Estimated by a model fitted to DFT

estimated r2SCAN+rVV10 predicts that the Ni(111)/LaGaO3(100) interface (remark: this method failed a lab check: a work of adhesion's change between two substrates) has a W_sep of 1.7 J m-2.